Read every value below as a machine-learned estimate of what the stated method would give, not as a calculation or measurement. Some random noise has been added.

Here the binding energy for neutral pair from neutral constituents (isolated defects minus complex) for interstitial C next to interstitial Ru in diamond cubic Si (Fd-3m) is given by surrogate HSE06 as 1.63 eV.
For Au (001) on Ta₂B (101) with 0.50 ML of B trapped beneath the film (remark: not checked against measurements), the interfacial work of separation (both surfaces relaxed, impurity retained by the one that binds it more strongly) expected from surrogate r²SCAN is 2.54 J m-2.
For the interface between Bi (0001) and Al-terminated V₂AlC (0001) containing a sheet density of 1.3e15 Mn atoms per cm² (remark: not checked against measurements), the relaxed film-substrate work of separation expected from surrogate r²SCAN is about 2.1 J m-2.
If you need the relaxed work of separation for Au (111) on VB (101) with an amount of N equivalent to 2/3 ML between them (remark: this method has passed no lab check, and failed one on pairs that react), surrogate r2SCAN+rVV10 gives 0.97 J m-2.
Next is an extra Cu atom between lattice sites at the boundary between Si (111) and a film of Mo (remark: an idealized interface), where surrogate r²SCAN puts the bulk-to-interface segregation energy at -1.39 eV.
In the surrogate r²SCAN description of an extra Mn atom between lattice sites at the junction of CoSi₂ (fluorite type) and Si (111) (remark: an idealized interface), the interface segregation energy (lowest-energy interface site minus semiconductor bulk site) is about -3.4 eV.
For the E_bind for neutral pair from neutral constituents (> 0 is attractive) of the complex formed by scandium on a lattice site and ruthenium on a lattice site in silicon-I, surrogate HSE06 yields about 1.8 eV.
Property: segregation energy (energy change on moving the dopant from inside the semiconductor to its most stable interface site); system: the Lu/Si (110) heterointerface hosting a single Hf interstitial (remark: an idealized interface); surrogate r²SCAN value: -2.3 eV.
Going by surrogate r²SCAN, the relaxed work of separation (cost per unit area of detaching the film, with the impurity on the more favourable face) for the interface between Rh (001) and polar orthorhombic hafnia-structured ZrO₂ (100) containing a sheet density of 4.9e14 O atoms per cm² (remark: not checked against measurements) should be about 1.31 J m-2.
The predicted segregation energy (negative when the best interface site is more stable than a site inside the semiconductor) for the VGe₂ (CrSi2 type)/Si (111) interface with the Al interstitial (remark: an idealized interface), using surrogate r²SCAN, is -3.10 eV.
